Learned estimates of DFT results (not simulated directly):

ML-r2SCAN+rVV10 with HSE06 band edges run on tetragonal tellurium dioxide (100) with a tetragonal niobium phosphide (001) overlayer (remark: this method failed a lab check) finished: electron barrier = 1.9 eV
ML-r2SCAN+rVV10 with HSE06 band edges run on Fm-3m Cu(111) on P-3m1 Ba5Nb4O15(0001) (remark: this method failed a lab check) finished: electron barrier = 0.7 eV
ML-r2SCAN+rVV10 with HSE06 band edges run on cubic polonium dioxide (111) with a hexagonal hafnium(0001) overlayer (remark: this method failed a lab check) finished: electron barrier = -0.1 eV
ML-r2SCAN+rVV10 with HSE06 band edges run on orthorhombic distrontium silicide (001) with a hexagonal Zr3Al3C5(0001) overlayer (remark: this method failed a lab check) finished: electron barrier = 0.4 eV
ML-r2SCAN+rVV10 with HSE06 band edges run on α-CaF2(111) with a hexagonal Nb3Se4(10-10) overlayer (remark: this method failed a lab check) finished: electron barrier = 2.6 eV
ML-r2SCAN+rVV10 with HSE06 band edges run on P63/mmc Ti(0001) on Pnma GdScO3(110), fit 2 (remark: this method failed a lab check; 4f levels left out) finished: electron barrier = 1.9 eV
ML-r2SCAN+rVV10 with HSE06 band edges run on rhombohedral CaMgC2O6(10-14) with a cubic ScPt3(100) overlayer (remark: this method failed a lab check) finished: electron barrier = 3.1 eV
ML-r2SCAN+rVV10 with HSE06 band edges run on P42/mnm RuO2(110) on Pmn21 Ag3AsS4(010) (remark: this method failed a lab check) finished: electron barrier = 0.7 eV
ML-r2SCAN+rVV10 with HSE06 band edges run on orthorhombic zinc monoantimonide (100) with a tetragonal tantalum phosphide (001) overlayer (remark: this method failed a lab check) finished: electron barrier = 0.6 eV
ML-r2SCAN+rVV10 with HSE06 band edges run on orthorhombic AlGaN2(010) [wurtzite (10-10)] with a tetragonal tantalum dioxide (100) overlayer (remark: this method failed a lab check) finished: electron barrier = 1.5 eV
ML-r2SCAN+rVV10 with HSE06 band edges run on orthorhombic Sr3Sn2O7(100) with a rutile-type ruthenium dioxide (100) overlayer (remark: this method failed a lab check) finished: electron barrier = 2.3 eV
ML-r2SCAN+rVV10 with HSE06 band edges run on cubic aluminum phosphide (110) with a tetragonal Hf3Ge2(100) overlayer (remark: this method failed a lab check) finished: electron barrier = 0.6 eV
ML-r2SCAN+rVV10 with HSE06 band edges run on cubic sodium bromide (100) with a face-centered cubic rhodium(100) overlayer (remark: this method failed a lab check) finished: electron barrier = 1.5 eV
ML-r2SCAN+rVV10 with HSE06 band edges run on hexagonal zinc oxide (11-20) with an orthorhombic trinickel boride (001) overlayer (remark: this method failed a lab check) finished: electron barrier = 0.1 eV
ML-r2SCAN+rVV10 with HSE06 band edges run on Fm-3m NdSe(100) on Pm-3m K3OI(100) (remark: this method failed a lab check; 4f levels left out) finished: electron barrier = -0.2 eV
ML-r2SCAN+rVV10 with HSE06 band edges run on rhombohedral molybdenum disulfide (0001) with a fcc nickel(110) overlayer (remark: this method failed a lab check) finished: electron barrier = 0.6 eV